Machine-learning estimates, not calculations

Compound	Space group	Case	Functional	Remark	Result
wurtzite ZnO	P63mc	one Na atom in an interstitial position adjacent to Zr on the Zn sublattice	ML-estimated HSE06	-	charge-conserving binding energy for Zr_Zn(+2) + Na_i(+1) → Zr_Zn–Na_i(+3) -0.96 eV
hafnon, HfSiO4	-	W_Si-Y_Hf complex	ML-HSE06	shallow levels aren't counted	transition level above valence band (+1/0) 3.83 eV